{"formula": "Y3Tl2SbW2O16", "sg": "I-42m", "xc": "ML-r²SCAN+rVV10", "hole mass [m_e]": 4.4}
{"formula": "rhombohedral Li3UCr3S8", "sg": "R-3m", "xc": "ML-r²SCAN+rVV10", "hole mass [m_e]": 4.8}
{"formula": "monoclinic KGaBr3", "sg": "C2/m", "xc": "ML-r²SCAN+U+rVV10", "hole mass [m_e]": 2.54}
{"formula": "orthorhombic Mg3ZrNbN5", "sg": "Pmmn", "xc": "ML-r²SCAN", "hole mass [m_e]": 0.70}
{"formula": "monoclinic Ba6InPdSe6", "sg": "P2_1", "xc": "ML-r²SCAN+rVV10", "hole mass [m_e]": 2.96}
{"formula": "cubic Cs6MgBr8", "sg": "Fm-3m", "xc": "ML-r²SCAN+rVV10", "hole mass [m_e]": 7.1}
{"formula": "orthorhombic Na4GeS4", "sg": "P2_12_12_1", "xc": "ML-r²SCAN+rVV10", "hole mass [m_e]": 2.96}
{"formula": "monoclinic Li2Pb2CuB4O10", "sg": "C2/c", "xc": "ML-r²SCAN", "hole mass [m_e]": 15.4}
{"formula": "tetragonal Sr2CdS2Br2", "sg": "P-4m2", "xc": "an ML model of a calculation of effective masses (r²SCAN on HSE06's structure, without spin-orbit coupling)", "mean hole mass [mₑ]": 1.76}
{"formula": "C8H6BrNS2", "sg": "P21", "xc": "ML-r²SCAN+rVV10", "hole mass [m_e]": 6.1}
{"formula": "TlYGeBr6", "sg": "P312", "xc": "ML-r²SCAN+rVV10", "hole mass [m_e]": 1.53}
{"formula": "rhombohedral Y4Ge3S12", "sg": "R3c", "xc": "ML-r²SCAN", "hole mass [m_e]": 2.21}